Formula, Theory, Remark, Hole barrier from the first layer into the second [eV]
Hg0.0625Zn0.9375Te/In0.4375Ga0.5625P0.5Sb0.5 on AlAs0.625Sb0.375(001), ML-HSE06+SOC, this method failed a lab check, -0.16
CdSe/CdₓMg₁₋ₓSe (x = 0.0625) heterojunction on InP(001), ML-HSE06+SOC, this method failed a lab check, 0.83
InₓAl₁₋ₓAs (x = 0.8125)/AlAs₁₋ₓSbₓ (x = 0.6875) heterojunction on InSb(001), ML-HSE06+SOC, this method failed a lab check, -0.04
InSb/Cd0.625Mg0.375Te on GaAs(001), ML-HSE06+SOC, this method failed a lab check, 1.17
In₀.₁₂₅Ga₀.₈₇₅As₀.₄₃₇₅P₀.₅₆₂₅/AlₓGa₁₋ₓAs (x = 0.9375) heterojunction on InAs(001), ML-HSE06+SOC, this method failed a lab check, 0.37
InₓGa₁₋ₓAs (x = 0.375)/InₓAl₁₋ₓAs (x = 0.25) heterojunction on GaAs(001), ML-HSE06+SOC, this method failed a lab check, 0.46
InₓAl₁₋ₓSb (x = 0.25)/In₀.₁₂₅Al₀.₈₇₅As₀.₁₂₅Sb₀.₈₇₅ heterojunction on GaSb(001), ML-HSE06+SOC, this method failed a lab check, 0.19
InₓGa₁₋ₓSb (x = 0.3125)/InP heterojunction on In₀.₈₇₅Al₀.₁₂₅As(001), ML-HSE06+SOC, this method failed a lab check, 1.10
InₓGa₁₋ₓP (x = 0.5)/In₀.₈₇₅Ga₀.₁₂₅As₀.₉₃₇₅P₀.₀₆₂₅ heterojunction on InAs(001), ML-HSE06+SOC, this method failed a lab check, -0.06
In₀.₇₅Al₀.₀₆₂₅Ga₀.₁₈₇₅P/In₀.₀₆₂₅Ga₀.₉₃₇₅P₀.₆₂₅Sb₀.₃₇₅ heterojunction on GaAs(001), ML-HSE06+SOC, this method failed a lab check, -0.71
GaAs₁₋ₓPₓ (x = 0.0625)/InₓAl₁₋ₓAs (x = 0.25) heterojunction on Si(001), ML-HSE06+SOC, this method failed a lab check, 0.28
Al0.5Ga0.5As0.1875Sb0.8125/InAs on ZnTe(001), ML-HSE06+SOC, this method failed a lab check, 0.31
Si0.21875Ge0.78125/In0.1875Al0.8125P on GaAs0.875P0.125(001), ML-HSE06+SOC, this method failed a lab check, 1.31
GaAs₁₋ₓSbₓ (x = 0.5)/Al₀.₅Ga₀.₅As₀.₃₇₅Sb₀.₆₂₅ heterojunction on GaAs(001), ML-HSE06+SOC, this method failed a lab check, 0.06
InₓAl₁₋ₓAs (x = 0.625)/In₀.₃₇₅Al₀.₆₂₅As₀.₅Sb₀.₅ heterojunction on GaSb(001), ML-HSE06+SOC, this method failed a lab check, -0.16
Zn₀.₉₃₇₅Cd₀.₀₆₂₅S₀.₃₇₅Te₀.₆₂₅/AlAs heterojunction on InP(001), ML-HSE06+SOC, this method failed a lab check, 0.05
In0.875Ga0.125As0.75Sb0.25/Al0.75Ga0.25As0.4375Sb0.5625 on InAs0.8125Sb0.1875(001), ML-HSE06+SOC, this method failed a lab check, 0.03
GaAs₁₋ₓSbₓ (x = 0.75)/In₀.₁₈₇₅Al₀.₈₁₂₅As₀.₆₈₇₅Sb₀.₃₁₂₅ heterojunction on GaSb(001), ML-HSE06+SOC, this method failed a lab check, 0.52
CdS₁₋ₓSeₓ (x = 0.6875)/Zn₀.₅₆₂₅Cd₀.₃₁₂₅Mg₀.₁₂₅Se heterojunction on InP(001), ML-HSE06+SOC, this method failed a lab check, 0.00
GaSb/InAs₁₋ₓPₓ (x = 0.625) heterojunction on GaSb(110), ML-HSE06+SOC, this method failed a lab check, 0.74
InₓAl₁₋ₓAs (x = 0.4375)/In₀.₆₂₅Ga₀.₃₇₅As₀.₈₁₂₅Sb₀.₁₈₇₅ heterojunction on GaSb(001), ML-HSE06+SOC, this method failed a lab check, -0.33
In0.6875Ga0.3125As/Al0.75Ga0.25As0.875P0.125 on GaAs(001), ML-HSE06+SOC, this method failed a lab check, 0.70
Si₁₋ₓGeₓ (x = 0.25)/Si₀.₇₈₁₂₅Ge₀.₀₉₃₇₅Sn₀.₁₂₅ heterojunction on Si(001), ML-HSE06+SOC, this method failed a lab check, -0.33
InₓGa₁₋ₓSb (x = 0.4375)/InₓAl₁₋ₓSb (x = 0.25) heterojunction on In₀.₃₇₅Al₀.₆₂₅Sb(001), ML-HSE06+SOC, this method failed a lab check, 0.33
In₀.₁₂₅Al₀.₀₆₂₅Ga₀.₈₁₂₅As/InₓAl₁₋ₓAs (x = 0.5) heterojunction on GaAs(001), ML-HSE06+SOC, this method failed a lab check, 0.13
AlSb/GaAs0.1875Sb0.8125 on InP(001), ML-HSE06+SOC, this method failed a lab check, -0.30
InₓGa₁₋ₓSb (x = 0.25)/ZnₓMg₁₋ₓS (x = 0.125) heterojunction on GaSb(001), ML-HSE06+SOC, this method failed a lab check, 2.40
GaAs₁₋ₓSbₓ (x = 0.625)/GaAs₁₋ₓSbₓ (x = 0.875) heterojunction on InP(110), ML-HSE06+SOC, this method failed a lab check, -0.26
In₀.₁₈₇₅Ga₀.₈₁₂₅As₀.₃₁₂₅Sb₀.₆₈₇₅/InₓGa₁₋ₓP (x = 0.25) heterojunction on InP(110), ML-HSE06+SOC, this method failed a lab check, 0.86
ZnS₁₋ₓSeₓ (x = 0.75)/ZnSe heterojunction on Si₀.₉₀₆₂₅Sn₀.₀₉₃₇₅(001), ML-HSE06+SOC, this method failed a lab check, -0.11
In0.6875Al0.3125As0.75Sb0.25/In0.1875Ga0.8125As0.3125P0.6875 on InP(110), ML-HSE06+SOC, this method failed a lab check, 0.36
Al0.25Ga0.75N/In0.1875Al0.8125N on GaN(0001), ML-HSE06+SOC, this method failed a lab check, 0.11